# Learned estimates of DFT results

compound, space group, system, theory, result
monolayer PdS2 on RhTe2, -, -, ML-r2SCAN+rVV10, unrelaxed W_sep 0.32 J/m²
Nb12YDy2S24, #194, "pair of Y_S and S_Y antisite defects, charge: 0", ML-r²SCAN, total energy change on exchanging the positions of two nearby atoms 6.62 eV